formula & theory & remark & n-type barrier height [eV] \\
\hline
TiZn₂/AlGaN₂(101̄0) Schottky junction & ML-r²SCAN with HSE06 band edges & this method failed a lab check & 1.40 \\